ML-r2SCAN+rVV10 predicts that Ca$_9$In$_6$As$_4$P$_8$ (C2/c, monoclinic) (absolute temperature 300 K) has a lattice thermal conductivity of 1.40 W/(m K).